Estimated by a model fitted to DFT

Within surrogate HSE06, Mo at a site normally held by B with C at a site normally held by B as its nearest neighbour in h-BN [P63/mmc] (remark: shallow levels aren't counted) is found to have a 0/-1 level relative to the VBM of 4.61 eV.
Within ML-estimated HSE06, P on Si's site next to interstitial Si in silicon (remark: shallow levels aren't counted) is found to have a transition level above valence band (0/-1) of 0.83 eV.
Within estimated HSE06, the nearest-neighbour pair of substitutional Fe on the Ti site and B on the Sr sublattice in tetragonal SrTiO3 (remark: shallow levels aren't counted) is found to have a -2/-3 charge-state transition energy above the VBM of 3.25 eV.
Within ML-predicted HSE06, the first-neighbour pair formed by Ti substituting for Ge and one N atom in place of a host O atom in rutile GeO2 (remark: shallow levels aren't counted) is found to have a +5/+3 thermodynamic level (from VBM) of 0.33 eV.
Ta on the Y site paired with a Ta_Y substitution in cubic Y2O3 [Ia-3] was studied in surrogate HSE06 (remark: shallow levels aren't counted), where its transition level above valence band (+4/+3) equals 3.88 eV.
Within ML-HSE06, a nearest-neighbor pair of a Mn interstitial and Al in place of one Hf atom in baddeleyite-type HfO2 (remark: shallow levels aren't counted) is found to have a location of ε(+3/+2) above the valence band edge of 1.8 eV.
The S_N-O_i complex in wurtzite GaN was studied in ML-predicted HSE06 (remark: shallow levels aren't counted), where its transition level for +1/-1 relative to the VBM equals 2 eV.
Re at a site normally held by Al in the first coordination shell of the O_N substitutional defect in wurtzite AlN was studied in ML-HSE06 (remark: shallow levels aren't counted), where its ε(+2/+1) above the valence band maximum equals 2.38 eV.
A C_i interstitial paired with a Zr_i interstitial in monoclinic ZrO2 [P21/c] was studied in ML-predicted HSE06 (remark: shallow levels aren't counted), where its location of ε(+6/+5) above the valence band edge equals 1.9 eV.
Within ML-HSE06, B on Si's site next to Pd on C's site in 4H-SiC (remark: shallow levels aren't counted) is found to have a position of the +1/0 level above the VBM of 1.15 eV.
A nearest-neighbor pair of a C_i interstitial and an Al vacancy in θ-Al2O3 was studied in estimated HSE06 (remark: shallow levels aren't counted), where its transition level for -1/-2 relative to the VBM equals 3.55 eV.
Cd replacing a Si atom paired with substitutional Zr on the Si sublattice in sinoite (Si2N2O) was studied in ML-HSE06 (remark: shallow levels aren't counted), where its E(-1/-2) − E_VBM equals 2.39 eV.
Within surrogate HSE06, one Ga atom in an interstitial position paired with Al occupying one Ga site at nearest-neighbour distance in InGaZnO4 [P2/m] (an ordered alloy) (remark: shallow levels aren't counted) is found to have a transition level for +3/+1 relative to the VBM of 2.6 eV.
The Al_Ga-Te_O pair in β-Ga2O3 was studied in ML-predicted HSE06 (remark: shallow levels aren't counted), where its transition level above valence band (+4/+2) equals 0.91 eV.
Al replacing a Ti atom next to substitutional Be on the Ti sublattice in rutile TiO2 [P42/mnm] was studied in ML-estimated HSE06 (remark: shallow levels aren't counted), where its ε(+1/-1) − E_V equals 0.5 eV.
Within ML-HSE06, a complex of F at an interstitial site and a single Mn atom replacing In at nearest-neighbour separation in bixbyite In2O3 (remark: shallow levels aren't counted) is found to have a transition level above valence band (+2/+1) of 0.14 eV.